Estimated by a model fitted to DFT

Calculations on a complex of one Li atom in place of a host In atom and a vacancy left by a missing O atom at nearest-neighbour separation in bixbyite In2O3 [Ia-3] with estimated HSE06 yield an energy released by the reaction Li_In(-2) + v_O(+2) → Li_In–v_O(0) of 2.26 eV.

Calculations on one Nb atom in place of a host Si atom paired with Ge on the Si sublattice at nearest-neighbour distance in low quartz (SiO2) with ML-predicted HSE06 yield a binding energy evaluated at the conduction band's bottom of 0.03 eV.

Calculations on Cr_i^0 in GeO2 [P3121] (α-quartz) with ML-HSE06 yield a migration barrier of 0.98 eV.

Calculations on a complex of beryllium in place of one gallium atom and tantalum on the zinc site in crystalline InGaZnO4, with Ga and Zn ordered in rows with surrogate HSE06 yield a binding energy (positive if they attract) (Fermi level at mid-gap) of 1.24 eV.

Calculations on the nearest-neighbour pair of N on the Si sublattice and a vacant Si site in SiGe, ordered as zinc blende (the real alloy is random) with surrogate HSE06 yield a neutral binding energy of 0.81 eV.

With ML-HSE06, we obtain for the first-neighbour pair formed by interstitial K and one Hf atom in place of a host C atom in diamond (C) a fixed-charge binding energy (q = +2) of 0.01 eV.

With surrogate HSE06, we obtain for a complex of substitutional arsenic on the indium sublattice and boron in place of one indium atom in zinc-blende InP [F-43m] (remark: shallow levels aren't counted) an energy of the +1/0 transition above the valence band top of 0.85 eV.

Calculations on the Cd_Al-Ga_Al complex in α-Al2O3 with ML-HSE06 (remark: shallow levels aren't counted) yield a transition level below conduction band (-1/-3) of 0.29 eV.

Calculations on Ta at a site normally held by Hf as a nearest neighbour of Na occupying one Hf site in polar orthorhombic HfO2 with estimated HSE06 (remark: shallow levels aren't counted) yield a transition level above valence band (-3/-4) of 5.67 eV.

With estimated r2SCAN, we obtain for the Mo interstitial in the +4 charge state in TiO2 (anatase) a migration energy of 1.72 eV.

Calculations on interstitial lithium paired with an extra, interstitial oxygen atom in 4H-SiC with ML-HSE06 yield an equilibrium binding energy at the valence band's top of 0.69 eV.

With ML-predicted HSE06, we obtain for the Li_i-N_i complex in wurtzite GaN [P63mc] a binding energy (attraction positive) for Li_i(+1) + N_i(+1) → Li_i–N_i(+2) of -0.36 eV.

With ML-estimated HSE06, we obtain for La on Hf's site next to Zr on Hf's site in HfZrO4 [Pc] (an ordered alloy) (remark: shallow levels aren't counted) a ε(-1/-2) above the valence band maximum of 5.39 eV.

With ML-HSE06, we obtain for a complex of I at a site normally held by O and a single P atom replacing O at nearest-neighbour separation in baddeleyite (ZrO2) (remark: shallow levels aren't counted) a (+6/+4) level measured from the valence band maximum of 1.98 eV.

With ML-HSE06, we obtain for indium in place of one gallium atom paired with zirconium at a gallium site in GaSb-I an energy lowering upon pairing, In_Ga(0) + Zr_Ga(+1) → In_Ga–Zr_Ga(+1) of 0.01 eV.

Calculations on the complex formed by a vanadium interstitial and a H interstitial in silicon-I with ML-predicted DFT-HSE06 yield a binding energy Eb for Hᵢ⁰ + vanadiumᵢ¹⁺ -> (Hᵢ-vanadiumᵢ)¹⁺ (positive if bound) of 1.86 eV.

Calculations on the nearest-neighbour configuration of P at a site normally held by Ga and the Si_Ga substitutional defect in zinc-blende GaAs [F-43m] with estimated HSE06 yield a binding energy (positive if they attract) (Fermi level at the conduction band's bottom) of 0.19 eV.

Calculations on mobile interstitial Br, q = -1 in Sc2O3 [Ia-3] (bixbyite) with surrogate r2SCAN yield a diffusion barrier of 1.6 eV.

With ML-estimated HSE06, we obtain for the first-neighbour pair formed by the P_Al substitutional defect and the Fe-on-Al substitution in wurtzite AlN [P63mc] a binding energy of the neutral pair of 1.27 eV.

With surrogate HSE06, we obtain for the Fe_B substitutional defect adjacent to a single B atom replacing N in hexagonal BN (remark: shallow levels aren't counted) a ε(+2/+1) above the valence band maximum of 0.69 eV.

With surrogate HSE06, we obtain for the P_Ga substitutional defect and Zn on the Ga sublattice on neighbouring sites in monoclinic Ga2O3 a Fermi-level-dependent binding energy at mid-gap of 1.02 eV.

With estimated r2SCAN, we obtain for vacancy-mediated Ta_Zn (V_Zn partner) [-2] in zinc-blende ZnSe a migration barrier of 1.62 eV.

Calculations on manganese migration by the interstitial mechanism in BAs [F-43m] (zinc-blende, charge 0) with ML-predicted r2SCAN yield a diffusion barrier of 1.73 eV.

With ML-HSE06, we obtain for F on O's site next to Fe on Al's site in rhombohedral LaAlO3 [R-3c] a pair binding energy (F_O(+1) + Fe_Al(0) → F_O–Fe_Al(+1)) of 0.11 eV.

With ML-HSE06, we obtain for a nitrogen interstitial beside germanium at a molybdenum site in 2H-MoS2 [P63/mmc] (remark: shallow levels aren't counted) a location of ε(0/-1) above the valence band edge of 0.38 eV.

Calculations on one Sr atom in place of a host Ca atom as a nearest neighbour of the V_F defect in fluorite CaF2 with ML-HSE06 (remark: shallow levels aren't counted) yield a position of the 0/-1 level above the VBM of 8.47 eV.

Calculations on the nearest-neighbour configuration of Zn substituting for Sn and a single Cd atom replacing Sn in tetragonal rutile SnO2 with ML-HSE06 (remark: shallow levels aren't counted) yield a transition level above valence band (-1/-2) of 1.43 eV.